Properties predicted by machine learning:

Task: estimate the ML-r²SCAN result for a film of Sc₃Mo on amorphous ZrO₂ (remark: a learned potential made the glass; this method failed a lab check).
Answer: effective work function 3.58 eV